Surrogate-model predictions for possibly hypothetical materials (not simulated directly):

We ran ML-r2SCAN+rVV10 on Ba5Ca2ThGe2Se15 in C2/c and found that its electron effective mass m* is 1.6 m_e. When Ac6Hf5Mg3Te34 in P21/c, no. 14 is calculated with ML-r2SCAN+rVV10, the electron effective mass m* is 0.6 m_e. When K3GeAs3Se3O16 in R-3, no. 148 is calculated with ML-r²SCAN, the electron effective mass m* is 0.8 m_e. We ran ML-r²SCAN on AgNb2F11 in Ibam, no. 72 and found that its electron effective mass m* is 9 m_e.